According to ML-r²SCAN+rVV10, a-Nb–Al–Si–O (17.9 at.% Nb, 12.7 at.% Al, 1.9 at.% Si and 67.5 at.% O) (remark: a learned potential made the glass) has an elastic modulus of 88 GPa.